amorphous Si17P4Se79 by ML-r2SCAN meta-GGA (remark: a learned potential made the glass) → ε(0) 6.88
melt-quenched amorphous Ti0.54Zr0.3Si0.16Ox by ML-r2SCAN meta-GGA (remark: a learned potential made the glass) → ε(0) 20.9
amorphous La82Zn13Nb5 oxide by ML-r2SCAN meta-GGA (remark: a learned potential made the glass) → ε(0) 25.9
melt-quenched amorphous Ge0.47Se0.43As0.1 by ML-r2SCAN meta-GGA (remark: a learned potential made the glass) → ε(0) 19.4